Surrogate-model predictions

surrogate r²SCAN+rVV10 gives LaBi(100) (Fm-3m)/ZrC(100) (Fm-3m) an ideal work of separation of 1.53 J m-2.
surrogate r²SCAN+rVV10 predicts that PtSe2(0001) (P-3m1)/NbGa3(101) (I4/mmm) has an ideal work of separation of 1.18 J m-2.
surrogate r²SCAN+rVV10 predicts that TmAu(110) (Pm-3m)/Ca2Ge(100) (Pnma) (remark: this method failed a lab check: work of separation) has an ideal work of separation of 1.26 J m-2.
surrogate r²SCAN+rVV10 predicts that AgBr(110) (Fm-3m)/AgGaTe2(101) (I-42d) has an ideal work of separation of 0.49 J m-2.
surrogate r²SCAN+rVV10 gives Ta5Ge3(110) (I4/mcm)/YRh2(110) (Fd-3m) an ideal work of separation of 4.77 J m-2.
surrogate r²SCAN+rVV10 predicts that K2SiF6(111) (Fm-3m)/MgO2H2(0001) (P-3m1) has an ideal work of separation of 0.41 J m-2.
surrogate r²SCAN+rVV10 gives Rh(100) (Fm-3m)/OsP2(101) (Pnnm) (remark: this method failed a lab check: work of separation) an ideal work of separation of 4.15 J m-2.
surrogate r²SCAN+rVV10 predicts that TiN(100) (Fm-3m)/AuSn4(010) (Ccce) has an ideal work of separation of 0.88 J m-2.